{"formula": "phosgenite (CCl2O3Pb2)", "xc": "ML-r2SCAN meta-GGA", "average electron effective mass [m0]": 0.67}
{"formula": "CuGeSi3Zr2", "sg": "F-43m, #216", "xc": "ML-DFT-LDA", "estimated electronic band gap [eV]": 0.00}
{"formula": "non-crystalline Al0.46Si0.36Hf0.18O1.77", "xc": "ML-r2SCAN meta-GGA", "remark": "a learned potential made the glass", "static dielectric constant": 7.9}
{"formula": "crystalline Ti3Nb/a-Al2O3, interfacial oxygen 7 nm⁻²", "xc": "ML-r2SCAN meta-GGA", "remark": "a learned potential made the glass; this method failed a lab check", "gate electrode EWF [eV]": 3.76}
{"formula": "CoO2Pd2(321)", "sg": "Ibam, #72", "xc": "ML-r2SCAN meta-GGA", "work function [eV]": 4.98}
{"formula": "Sn3GeO5", "sg": "P21", "case": "interstitial Hf", "xc": "an ML model of the study of a defect (r2SCAN, against HSE06's band edges)", "remark": "further charges may be stable", "energy of formation of the defect with the Fermi energy at the gap centre, in the growth limit that favours it [eV]": 4.54}
{"formula": "AlxGa1−xSb (x = 0.9375)/zinc telluride heterostructure on a (001) In0.0625Ga0.9375Sb substrate", "xc": "ML-HSE06 + SOC", "remark": "this method failed a lab check", "valence band offset (first layer relative to the second layer) [eV]": 0.36}
{"formula": "Ag2CuO8W2", "sg": "P1, #1", "case": "at a temperature of 300 K", "xc": "ML-r2SCAN meta-GGA", "isotopically pure lattice thermal conductivity [W m⁻¹ K⁻¹]": 1.64}
{"formula": "perovskite gadolinium scandate (100)/cubic xenon(100) stack", "xc": "ML-r2SCAN+rVV10 with HSE06 band edges", "remark": "4f levels left out", "valence band offset (film relative to the substrate) [eV]": 1.68}
{"formula": "a-B0.39Ta0.35Zr0.26", "xc": "ML-r2SCAN meta-GGA", "remark": "a learned potential made the glass", "density [g/cm^3]": 10.20}
{"formula": "non-crystalline Ga0.42Na0.3Zn0.28O1.06", "xc": "ML-r2SCAN+rVV10", "remark": "a learned potential made the glass", "E_form [eV/atom]": -1.87}
{"formula": "GdO2Pr3S3Se", "sg": "P21/c, #14", "xc": "ML-r2SCAN and HSE06", "total (electronic + ionic) dielectric constant": 17.9}